Estimates, from a fitted model

Table. ML-estimated thermal conductivity k [W m⁻¹ K⁻¹].
Zn0.46Cd0.54Te 2.69
tetragonal ordered Mg0.4Cd0.4Zn0.2Te (space group I-4m2, #119) 1.87
Ca2Cr0.99Ru1.01O6 3.64
CaCe2O12S7Sb2 1.82
K3TbSb2 1.05
tetragonal BiIrS2O (space group P4/nmm, #129) 3.55
Ho0.08InCu0.68Ag0.3Te1.92 1.26
Nd0.1Lu1.9O3 6.8
TlTmS2 1.33
Li3SnP7 2.93
Al3Zn6As7 2.57
Ca4.79Nd0.21P3O12F 2.01
Ti6ZnIn6Re2O29 2.99
SrCu2S2 1.56
BaGa2SiSe6 0.65
Co0.97Al0.004Ga0.016Mg0.005CO3 4.98